These calculated values have been blurred a little, so none is exact.

Approximate r²SCAN+rVV10 puts the unrelaxed work of separation W_sep for InSe monolayer/Cd(10-10) at about 0.12 J m-2.
Approximate HSE06 puts the association energy (positive if bound) for (Ga_Zr-Ti_Zr) (q = -1) formed from Ga_Zr (q = -1) + Ti_Zr (q = 0) for the Ga–Ti complex (Ga_Zr–Ti_Zr) in monoclinic ZrO2 at -0.3 eV.
The value we adopt for the approximate HSE06 association energy (positive if bound) for (S_N-Vac_N) (q = +3) formed from S_N (q = +1) + Vac_N (q = +2) of the S–vacancy complex (S_N–Vac_N) in wurtzite AlN (P63mc) is about -0.45 eV.
With exchange and correlation described by approximate HSE06+SOC, the conduction band offset Ec(GaAs0.8125Sb0.1875) − Ec(In0.125Al0.25Ga0.625As) for In0.125Al0.25Ga0.625As/GaAs0.8125Sb0.1875 grown on GaAs(001) is about -0.16 eV.
